Crystal  Symmetry  System  Theory  Remark  Result
interface between crystalline HfYN₂ and a-HfSiO₄  -  -  ML-r²SCAN  a learned potential made the glass; this method failed a lab check  metal gate effective work function 3.95 eV
R3m InSe (0001) covered by P3̄m1 SrMg₂Bi₂ (0001)  -  -  ML-r²SCAN+rVV10 with HSE06 band edges  -  valence band offset Ev(film) − Ev(substrate) 1.92 eV
aluminum in molybdenum at 800 K  -  -  ML-r²SCAN  -  Gibbs free energy of grain boundary segregation -0.23 eV
interface between crystalline TiRu and a-ZrO₂, interfacial oxygen 7 nm⁻²  -  -  ML-r²SCAN  a learned potential made the glass  W_sep (unrelaxed) 3.81 J m-2
Ni-Pt compound Ni₅Pt₃  P4/mmm, no. 123  -  ML-GGA-PBEsol  -  room-temperature resistivity 3.90 uOhm cm
W(110) on La2O3(0001) (A-type sesquioxide structure)  -  -  ML-r²SCAN+rVV10 with HSE06 band edges  -  n-type Schottky barrier 1.45 eV
KTa₂Mo₂Si₈N₁₆  Cmcm, no. 63  -  ML-HSE  -  predicted bandgap energy 0.03 eV
CuGeAsTe  C2/m, no. 12  -  ML-r²SCAN  -  plasma energy ħω_p 1.80 eV
Hg₀.₆₂₅Zn₀.₃₇₅S₀.₈₁₂₅Te₀.₁₈₇₅–Si₀.₂₅Ge₀.₇₅ heterointerface, strained to Si (001)  -  -  ML-HSE06 + spin-orbit coupling  this method failed a lab check  conduction band offset Ec(second layer) − Ec(first layer) 0.75 eV
BaPtRhO₆ (barium platinum rhodium oxide)  P312, no. 149  (112̄2) surface  ML-r²SCAN  -  vacuum work function 5.48 eV
amorphous Ba47Sn31Al17Ga5 oxide  -  -  ML-r²SCAN+rVV10  a learned potential made the glass  mass density 5.33 g cm⁻³
CsCdSb (cesium cadmium antimonide)  P6₃/mmc, no. 194  -  ML-r²SCAN  -  r2SCAN electronic dielectric constant 10.0
Zn₀.₈₇₅Cd₀.₁₂₅Se–Si₀.₁₂₅Ge₀.₈₇₅ heterointerface, strained to GaAs (110)  -  -  ML-HSE06 + spin-orbit coupling  this method failed a lab check  valence band offset Ev(first layer) − Ev(second layer) -1.42 eV
RbPd2Pt2I3Br12  P-31m  -  ML-r²SCAN  -  shear modulus 6.0 GPa
CaPd₅C₃ (calcium palladium carbide)  P3, no. 143  -  ML-r²SCAN  -  bulk modulus 146 GPa
glassy silicon titanium oxide (Ti/(Si+Ti) = 0.13)  -  -  an ML model of a learned potential  -  mass density 2.26 g cm⁻³